Surrogate-model predictions

4H-SiC in P6_3mc, Lu–vacancy pair moving on the Si sublattice, q = +3 by estimated r2SCAN meta-GGA -> migration barrier 4.81 eV